Estimated by a model fitted to DFT

wurtzite aluminium nitride, Ga(Al)-W(Al) associate by estimated HSE (remark: shallow levels aren't counted) -> (-/2-) level's depth below the conduction band minimum 0.18 eV
o-hafnium(IV) oxide (Pca2_1), Mn(Hf)-Ta(Hf) associate by ML-HSE (remark: shallow levels aren't counted) -> (0/-) level's depth below the conduction band minimum 3.19 eV
4H-carborundum (P6_3mc), B(C)-Li(i) associate by estimated HSE (remark: shallow levels aren't counted) -> (+/0) level's depth below the conduction band minimum 2.94 eV
diamond cubic elemental silicon (Fd-3m), C(i)-Cu(i) associate by estimated HSE (remark: shallow levels aren't counted) -> (+/0) level's depth below the conduction band minimum 0.69 eV